Sr5Fe14Ge3B7 in I4/mcm, (211) surface
functional: ML-BEEF-vdW, on RPBE's structures
energy of adsorption E_ad of nitrogen at the BEEF-vdW level: -1.32 eV

MnAu2Si in Pnma, (1 0 1)-oriented surface
functional: ML-r2SCAN meta-GGA
electron work function: 4.59 eV

CaPt2In9 in P6/mmm
functional: ML-r2SCAN meta-GGA
predicted energy gap: 0.00 eV

Sr2Ca2AlGa2Sn in Amm2
functional: ML-r2SCAN meta-GGA
B_0: 37.7 GPa

C4H9PO in P21/c
functional: ML-r2SCAN+rVV10
m_h*: 7.0 mₑ

junction between InGaAs (In fraction 0.75) and AlGaSb (Al fraction 0.5625), pseudomorphic on Si(001)
functional: ML-HSE06 + spin-orbit coupling
remark: this method failed a lab check
valence band offset of In0.75Ga0.25As with respect to Al0.5625Ga0.4375Sb: -0.63 eV

SrCa4Zn2 in P21/m, (0 0 1)-oriented surface
functional: ML-r2SCAN meta-GGA
electron work function: 2.65 eV

a-Ge0.06As0.15Sb0.11Se0.59S0.09
functional: an ML model of a learned potential
ρ: 4.30 g/cm³

SrHo2S4 in Pnma
functional: ML-r2SCAN meta-GGA
G: 35.6 GPa

Ag5SbS4(010)/NaMgAs(101) heterojunction
functional: ML-r2SCAN+rVV10 with HSE06 band edges
valence band offset of Ag5SbS4 with respect to NaMgAs: -0.74 eV

Mg3ScPd4 in I4/mmm
functional: ML-r2SCAN meta-GGA
plasma energy ħω_p: 6.08 eV

Li4Ge(P2S6)2 in C2/c
functional: ML-r2SCAN+rVV10
m_h*: 2.14 mₑ

P2/c GdTaO4(001) on I-42d CuGaSe2(110)
functional: ML-r2SCAN+rVV10
remark: this method failed a lab check
interfacial work of separation: 0.69 J m⁻²

YLa2 in Cmmm
functional: ML-r2SCAN meta-GGA
G: 17.4 GPa

CsRb2VTe4 in Pnma, V on Rb's site
functional: ML-r2SCAN with HSE06 band edges
remark: further charges may be stable
E(0/+) - E_VBM: 0.88 eV

a-Ga0.19Ge0.14Si0.53Te0.14
functional: ML-r2SCAN+D3
remark: a learned potential made the glass
predicted band gap (tail states excluded): 1.50 eV

Mo5Ge3 in I4/mcm, (2 1 1)-oriented surface
functional: ML-r2SCAN meta-GGA
surface energy γ: 1.88 J m⁻²

CaS in P212121, (0 1 0)-oriented surface, from the bulk band edges
functional: ML-HSE06 hybrid DFT
ionization energy: 5.59 eV

amorphous gallium lanthanum titanium oxynitride (La/(Ga+La+Ti) = 0.22, Ti/(Ga+La+Ti) = 0.05, N/(N+O) = 0.39)
functional: ML-r2SCAN meta-GGA
remark: a learned potential made the glass
per-atom formation energy: -1.93 eV per atom

Nd2Mg2TiGeO9 in I4/mmm
functional: ML-r2SCAN meta-GGA
high-frequency dielectric constant ε_∞ (r2SCAN): 4.26

amorphous Ge14Si14As13Se59
functional: ML-HSE06 hybrid DFT
remark: a learned potential made the glass
predicted band gap (tail states excluded): 2.38 eV

junction between ZnSSe (Se fraction 0.8125) and In0.0625Ga0.9375As0.75P0.25, pseudomorphic on ZnSe(001)
functional: ML-HSE06 + spin-orbit coupling
remark: this method failed a lab check
valence band offset of ZnS0.1875Se0.8125 with respect to In0.0625Ga0.9375As0.75P0.25: -0.89 eV

CsVF3 in P63mc, (21-30) surface, from the bulk band edges
functional: ML-r2SCAN+U
ionization energy: 3.30 eV

P63/mmc CuAlO2(10-10) on Pm-3m BaSnO3(100)
functional: ML-r2SCAN+rVV10 with HSE06 band edges
valence band offset of CuAlO2 with respect to BaSnO3: 1.73 eV

VCuSi in I4/mmm, (1 1 4)-oriented surface
functional: ML-r2SCAN+rVV10
electron work function: 4.69 eV

chromium(110) on an α-MoB-structured molybdenum monoboride (112) substrate
functional: ML-r2SCAN+rVV10
remark: this method failed a lab check
interfacial work of separation: 4.48 J m⁻²

Pd5B2 contact to In2AsP(001)
functional: ML-r2SCAN meta-GGA
interfacial energy σ: 0.46 J m⁻²

VIr contact to diamond(001)
functional: ML-r2SCAN meta-GGA
interfacial energy σ: 4.04 J m⁻²

LiCuP2S6 in P42/m, (1 0 0)-oriented surface
functional: an ML model of the study of adsorption in HSE06+D4 (starting from r2SCAN+rVV10's structures)
adsorption energy E_ads of CO calculated using HSE06 with the D4 dispersion correction: -0.29 eV

Na3Sc3TiS8 in R-3m
functional: ML-HSE06 hybrid DFT
predicted energy gap: 1.97 eV

Mn2Cr4Pd4RuW in C2/m, (1 0 -1)-oriented surface
functional: ML-RPBE
adsorption energy of atomic oxygen at the GGA-RPBE level: -1.05 eV

SrNiO2 in Cmcm, Va_{Sr} migration, ion charge: 2, path: the easiest
functional: ML-r2SCAN+U on a learned potential's paths
barrier height for migration: 1.49 eV